Estimates for ideal, clean interfaces

compound, method, remark, result
La₁₀Si₈O₃ (10-10) grown on ErMg (111), ML-estimated r2SCAN+rVV10, -, work of separation (WoS) 2.09 J/m2
LaCu₂ (0001) grown on As (0001), ML-estimated r2SCAN+rVV10, -, work of separation (WoS) 1.67 J/m2
PdGe (011) grown on SrGeTeO₆ (11-22), ML-estimated r2SCAN+rVV10, this method failed a lab check: work of separation, work of separation (WoS) 1.27 J/m2
Fddd TiSi2(010) on P63/mmc BN(0001), ML-estimated r2SCAN+rVV10, this method failed a lab check: work of separation, work of separation (WoS) 0.35 J/m2
Fe (110) deposited on In₂O₃ (11−20) (corundum structure), ML-estimated r2SCAN+rVV10, this method failed a lab check: a work of adhesion's change between two substrates, interfacial cleavage energy 2.47 J/m2
Ca(001) on OsB2(110) (ruthenium diboride structure), ML-estimated r2SCAN+rVV10, "this method has passed no lab check, and failed one on pairs that react", interfacial cleavage energy 2.53 J/m2
Im-3m Fe(100) on I4/m Ti4O5(001), ML-estimated r2SCAN+rVV10, -, work of separation (WoS) 3.16 J/m2
Sr₃SiO (010) grown on CaSO₄ (010), ML-estimated r2SCAN+rVV10, -, work of separation (WoS) 0.94 J/m2
Ir (001) deposited on Ta-ended TaN (10−11) (tungsten carbide structure), ML-estimated r2SCAN+rVV10, "this method has passed no lab check, and failed one on pairs that react", interfacial cleavage energy 5.92 J/m2
P-6m2 WN(10-10) on Pm-3m PrCd(111), ML-estimated r2SCAN+rVV10, -, work of separation (WoS) 2.16 J/m2
ThN (100) grown on Y₂C (0001), ML-estimated r2SCAN+rVV10, -, work of separation (WoS) 1.33 J/m2
Na₃AgO₂ (001) grown on t-HfO₂ (100), ML-estimated r2SCAN+rVV10, -, work of separation (WoS) 1.16 J/m2
Ti₂GaN (0001) grown on α-W (100), ML-estimated r2SCAN+rVV10, -, work of separation (WoS) 5.02 J/m2
Ti₈C₅ (0001) grown on Nb (111), ML-estimated r2SCAN+rVV10, -, work of separation (WoS) 4.35 J/m2
ZrSi₂ (001) grown on rhombohedral GeTe (11-20), ML-estimated r2SCAN+rVV10, this method failed a lab check: work of separation, work of separation (WoS) 1.2 J/m2
Ta (110) deposited on TiAl-ended Ti₃AlC (111) (antiperovskite structure), ML-estimated r2SCAN+rVV10, "this method has passed no lab check, and failed one on pairs that react", interfacial cleavage energy 4.71 J/m2
PrN (100) grown on TiO₂ (112) (I4₁/amd), ML-estimated r2SCAN+rVV10, -, work of separation (WoS) 1.27 J/m2
Fm-3m Yb(100) on R-3m KDyS2(10-14), ML-estimated r2SCAN+rVV10, this method failed a lab check: work of separation, work of separation (WoS) 1.09 J/m2
Dy (10-10) grown on Sr₂ZnN₂ (001), ML-estimated r2SCAN+rVV10, this method failed a lab check: work of separation, work of separation (WoS) 1.71 J/m2
NbB₂ (11-20) grown on ZnSnF₆ (01-12), ML-estimated r2SCAN+rVV10, this method failed a lab check: work of separation, work of separation (WoS) 0.74 J/m2
Nb₃S₄ (11-20) grown on InGaN₂ (010) [wurtzite (10-10)], ML-estimated r2SCAN+rVV10, this method failed a lab check: work of separation, work of separation (WoS) 1.43 J/m2
Sm (0001) grown on CoSi₂ (111), ML-estimated r2SCAN+rVV10, -, work of separation (WoS) 3.96 J/m2
P4/mbm V3B2(201) on Fm-3m Co2FeSi(110), ML-estimated r2SCAN+rVV10, -, work of separation (WoS) 5.38 J/m2
Fe (111) grown on TlErS₂ (0001), ML-estimated r2SCAN+rVV10, this method failed a lab check: work of separation, work of separation (WoS) 1.05 J/m2
HfIr₃ (100) grown on tetragonal YSi₂ (103), ML-estimated r2SCAN+rVV10, -, work of separation (WoS) 5.82 J/m2
Pnma PdSi(011) on Fm-3m Rh(100), ML-estimated r2SCAN+rVV10, -, work of separation (WoS) 4.43 J/m2
Pt (111) deposited on KCl (110) (rock salt structure), ML-estimated r2SCAN+rVV10, this method failed a lab check: a work of adhesion's change between two substrates, interfacial cleavage energy 0.62 J/m2
HfRu (110) grown on Cu₃Au (110), ML-estimated r2SCAN+rVV10, -, work of separation (WoS) 3.74 J/m2
TaS₂ (0001) grown on TiO₂ (101) (I4₁/amd), ML-estimated r2SCAN+rVV10, this method failed a lab check: work of separation, work of separation (WoS) 0.29 J/m2
Pb (100) grown on NbRu (101), ML-estimated r2SCAN+rVV10, -, work of separation (WoS) 2.29 J/m2
P42/mnm ZnSb2O6(100) on F-43m ScPtSb(110), ML-estimated r2SCAN+rVV10, -, work of separation (WoS) 2.74 J/m2
V (110) grown on Bi₂O₃ (010), ML-estimated r2SCAN+rVV10, this method failed a lab check: work of separation, work of separation (WoS) 1.99 J/m2